Estimates from a network trained on simulations (not calculations).

compound	space group	system	functional	remark	result
Y6MoO12	R-3	-	ML-r²SCAN, quasi-harmonic to first order	-	r²SCAN orientation-averaged coefficient of linear thermal expansion at 300 K 8.8 ppm/K
cubic SnIn4Se4	Pa-3	-	ML-r2SCAN	-	optical dielectric constant calculated with r2SCAN 8.8
amorphous Ta66B14W11Au9	-	-	ML-r2SCAN	a learned potential made the glass	energy of formation ΔE_f 0.03 eV per atom
In0.6875Al0.3125As–Cd0.125Mg0.875S heterointerface (substrate: InP(001))	-	-	ML-HSE06 with spin–orbit coupling	this method failed a lab check	valence band step from the second layer to the first layer 2.04 eV
hexagonal Pt6LuGe4	P-6m2	-	ML-r²SCAN, quasi-harmonic to first order	-	r²SCAN orientation-averaged coefficient of linear thermal expansion at 300 K 11.7 ppm/K
a-Ti0.8Zr0.2O2 deposited on Si	-	-	ML-r²SCAN with hybrid band edges	a learned potential made the glass; this method failed a lab check	conduction band step from the semiconductor to the insulator 0.18 eV
tetragonal GaIr4Re3 (110) surface	P4/mmm	-	ML-r2SCAN	-	H adsorption energy (r2SCAN) -0.70 eV
CuZn2GaSe4	I-42m	Mg on Ga's site, in the growth that favours it most	ML-r²SCAN with HSE06 band edges	further charges may be stable	defect formation enthalpy with the Fermi energy at midgap 0.18 eV
melt-quenched amorphous Hf0.69Ta0.17Al0.08Si0.06O2.045	-	-	ML-r²SCAN+rVV10	a learned potential made the glass	ρ 8.40 g/cm^3
Sn (100) deposited on SrO (001) (rock salt type)	-	-	ML-r²SCAN+rVV10 with HSE06 band edges	-	n-type Schottky barrier height 2.02 eV
tetragonal Zr3Mg2Hf5Ge5	I4mm	-	ML-r2SCAN	-	ħω_p (r²SCAN) 2.91 eV
triclinic C16H15NO3S	P-1	-	ML-r2SCAN	-	average LTC at 300 K excluding isotope scattering, from r2SCAN Boltzmann transport calculations 1.44 W/m·K
monoclinic YAlB2O6	C2/c	-	ML-r²SCAN+rVV10	-	effective mass of a hole (m*_h) 2.80 m_e
Sr9MnS10	Cmmm	(100) surface	ML-r²SCAN+U	-	surface energy γ 0.44 J/m²
Al3Sc (111) deposited on C (111) (diamond structure)	-	-	ML-r²SCAN+rVV10 with HSE06 band edges	-	n-type Schottky barrier height 3.88 eV
trigonal TaTi29N31	P3m1	-	ML-r2SCAN	-	bulk modulus 295 GPa
orthorhombic AcCrMgO4	Pnma	-	ML-r²SCAN+U	without LO-TO splitting	highest Γ-point phonon frequency 712 1/cm
triclinic KAs3O5	P1	-	ML-r2SCAN	-	optical dielectric constant calculated with r2SCAN 3.23
tetragonal CdHgCa2S4	I-42m	Cd–Hg antisite pair, charge: 0	ML-r2SCAN	-	defect formation energy E_form of a closely spaced antisite pair -0.19 eV
cubic RhScLiSb	F-43m	-	ML-r2SCAN	-	electron band mass 1.36 m_e
NaCa3SiS3	Pban	Mg on Na's site	ML-r²SCAN with HSE06 band edges	further charges may be stable	(0/-) CTL above the VBM 1.73 eV
monoclinic Cd4BaSe2Te3	Pm	-	ML-r²SCAN+rVV10	-	bulk modulus 38.5 GPa
triclinic TiMg3K6Ge2O12	P1	-	ML-HSE06, on the structure from r²SCAN+U	-	clamped-ion dielectric permittivity ε(∞) 2.61
amorphous Fe89Ga11 oxynitride with 59% N	-	-	ML-r²SCAN with HSE06's shift	a learned potential made the glass; this method failed a lab check	estimated E_g (Tauc) 2.74 eV